crystal & symmetry & theory & result \\
\hline
orthorhombic Sr$_2$GaSnS$_5$ & No. 36 & ML-r2SCAN & longitudinal sound speed 4.35 km/s \\
La3ZnSn3 & C2/m & ML-r2SCAN & resistivity times mean free path 47.2 ×10⁻¹⁶ Ω m² \\
orthorhombic CaAl$_5$Zn$_3$Pd$_6$ & No. 65 & ML-r2SCAN & interband ε2 (0.5 eV) 101 \\
PrNiBi & F-43m & ML-r2SCAN+rVV10 & minimum lattice thermal conductivity 0.555 W/(m K) \\
ZrCo5Al4 & P4/mmm & ML-r2SCAN & log moment slope with log volume 3.71 \\
Ba4PtI & C2/c & ML-r2SCAN & reflectance (650 nm) 44.9 % \\
tetragonal Pt$_7$Tl & No. 123 & ML-r2SCAN & Young's modulus 126 GPa \\
Hf2FeNi & P4/mmm & ML-r2SCAN & unscreened plasma energy of free electrons 5.07 eV \\
monoclinic SrP$_7$ & No. 14 & ML-r2SCAN shifted to the HSE06 gap & refractive index at 589 nm 3.66 \\
Hf5Ge4F & Immm & ML-r2SCAN & transverse sound speed 2.48 km/s \\
(111)-oriented cubic Fe$_3$V surface & No. 225 & ML-r2SCAN & tensile surface stress averaged over directions 1.47 N/m \\
hexagonal Ni$_{12}$Ge$_2$PtRh & No. 187 & ML-r2SCAN & magnetisation 0.457 T \\